formula, space group, system, functional, work function Φ [eV]
NiCo₃ intermetallic, #139, (213) surface plane, ML-r²SCAN, 4.6